A fitted model's guesses for materials that may not exist.

With ML-DD-RSH-CAM, we obtain for S on Ga's site in Ga2S3 (R-3c) (remark: further charges may be stable) an E$_{CBM}$ - E(0/-) of 0.7 eV.
With ML-r2SCAN+rVV10 with HSE06 band edges, we obtain for a C substitutional on S ($\mathrm{C_{S}}$) in CdIn$_{4}$As$_{4}$S (R3m) (remark: further charges may be stable) an E$_{CBM}$ - E(0/-) of 0.3 eV.
Calculations on N on Sb's site in CdAlSbTe (R3m) with ML-DD-RSH-CAM (remark: further charges may be stable) yield an E$_{CBM}$ - E(0/-) of 0.6 eV.
With ML-r2SCAN with HSE06 band edges, we obtain for a Cr vacancy defect ($\mathrm{Vac_{Cr}}$) in Sr$_{3}$CrN$_{4}$ (Pmn2$_{1}$) (remark: further charges may be stable) an E$_{CBM}$ - E(0/-) of 0.4 eV.
With ML-HSE06, we obtain for an O substitutional on Hf ($\mathrm{O_{Hf}}$) in HfSe$_{2}$ (P$\bar{3}$m1) (remark: further charges may be stable) an E$_{CBM}$ - E(0/-) of 0.6 eV.
With ML-DD-RSH-CAM, we obtain for a N vacancy defect ($\mathrm{Vac_{N}}$) in BaGe$_{2}$O$_{2}$N$_{2}$ (Pbcn) (remark: further charges may be stable) an E$_{CBM}$ - E(0/-) of 1.2 eV.
Calculations on a Te vacancy defect ($\mathrm{Vac_{Te}}$) in CdTe$_{2}$O$_{5}$ (P2$_{1}$/c) with ML-HSE06 (remark: further charges may be stable) yield an E$_{CBM}$ - E(0/-) of 2.8 eV.
Calculations on an As vacancy defect ($\mathrm{Vac_{As}}$) in InGa$_{2}$As$_{3}$ (Cc) with ML-r2SCAN+rVV10 with HSE06 band edges (remark: further charges may be stable) yield an E$_{CBM}$ - E(0/-) of 0.2 eV.
With ML-HSE06, we obtain for a Sr substitutional on Cs ($\mathrm{Sr_{Cs}}$) in CsLi$_{2}$Sb (Pmmn) (remark: further charges may be stable) an E$_{CBM}$ - E(0/-) of 0.0 eV.
Calculations on the Mo self-interstitial ($\mathrm{Mo_{i}}$) in tetragonal Nd$_{2}$MoO$_{6}$ (I4$_{1}$/acd) with ML-r2SCAN with HSE06 band edges (remark: further charges may be stable; 4f levels left out) yield an E$_{CBM}$ - E(0/-) of 0.5 eV.
Calculations on an O substitutional on Bi ($\mathrm{O_{Bi}}$) in BiScTe$_{3}$ (R3m) with ML-r2SCAN+rVV10 with HSE06 band edges (remark: further charges may be stable) yield an E$_{CBM}$ - E(0/-) of 1.2 eV.
With ML-r2SCAN with HSE06 band edges, we obtain for Al on Mg's site in SrMg3TiN4 (I41/a) (remark: further charges may be stable) an E$_{CBM}$ - E(0/-) of 0.1 eV.
Calculations on a C substitutional on P ($\mathrm{C_{P}}$) in Sc$_{2}$AsP (I$\bar{4}$2d) with ML-HSE06 (remark: further charges may be stable) yield an E$_{CBM}$ - E(0/-) of 0.9 eV.
Calculations on interstitial H in Cu2WS4 (I-42m) with ML-r2SCAN+rVV10 with HSE06 band edges (remark: further charges may be stable) yield an E$_{CBM}$ - E(0/-) of 0.4 eV.
Calculations on S on Ge's site in GeS2 (P21/c) with ML-DD-RSH-CAM (remark: further charges may be stable) yield an E$_{CBM}$ - E(0/-) of 1.5 eV.
Calculations on an O substitutional on P ($\mathrm{O_{P}}$) in IrSbP (P2$_{1}$/c) with ML-HSE06 (remark: further charges may be stable) yield an E$_{CBM}$ - E(0/-) of 0.6 eV.